Estimates for ideal, clean interfaces

When the cubic C (110)/YNiSb (110) interface is calculated with estimated r2SCAN+rVV10, the W_sep is 2.82 J/m2. We ran estimated r2SCAN+rVV10 on the NbPd₃ (001)/PtSn (101̄0) interface and found that its W_sep is 2.74 J/m2. We ran estimated r2SCAN+rVV10 on the CoGa (110)/Ba₂MgWO₆ (111) interface (remark: this method failed a lab check: work of separation) and found that its W_sep is 0.8 J/m2. When the MoN (101̄1)/Ta₃S₂ (010) interface is calculated with estimated r2SCAN+rVV10, the W_sep is 1.61 J/m2. We ran estimated r2SCAN+rVV10 on the Pd (100)/cubic ZnS (110) interface (remark: this method failed a lab check: work of separation) and found that its W_sep is 1.76 J/m2. We ran estimated r2SCAN+rVV10 on P6422 TaSi2(0001) on P21/m HfTe3(001) and found that its W_sep is 1.38 J/m2. When the Rh (001)/KBr (001) interface is calculated with estimated r2SCAN+rVV10 (remark: this method failed a lab check: a work of adhesion's change between two substrates), the W_sep is 0.63 J/m2. We ran estimated r2SCAN+rVV10 on the Cu₆Sn₅ (100)/Ni₂B (101) interface and found that its W_sep is 2.88 J/m2. We ran estimated r2SCAN+rVV10 on the Cs (110)/HfSiS (001) interface and found that its W_sep is 0.59 J/m2. We ran estimated r2SCAN+rVV10 on the TaTe₂ (201̄)/cubic ZrO₂ (111) interface (remark: this method failed a lab check: work of separation) and found that its W_sep is 0.4 J/m2. When the Ti₃AlC₂ (0001)/Nb₃Pt (100) interface is calculated with estimated r2SCAN+rVV10, the W_sep is 4.64 J/m2. When P63/mcm Y5Si3(10-10) on Fm-3m TiN(100) is calculated with estimated r2SCAN+rVV10, the W_sep is 1.68 J/m2. When the Pt₃Si (110)/Cu (100) interface is calculated with estimated r2SCAN+rVV10, the W_sep is 3.49 J/m2. When the Ti₈C₅ (011̄2)/CuCrO₂ (11̄02) interface is calculated with estimated r2SCAN+rVV10 (remark: this method failed a lab check: work of separation), the W_sep is 2.59 J/m2. When the YGe₃ (010)/BaZnF₄ (110) interface is calculated with estimated r2SCAN+rVV10 (remark: this method failed a lab check: work of separation), the W_sep is 2.06 J/m2. When the Ac (111)/Li₂ZrF₆ (101̄0) interface is calculated with estimated r2SCAN+rVV10 (remark: this method failed a lab check: work of separation), the W_sep is 0.33 J/m2.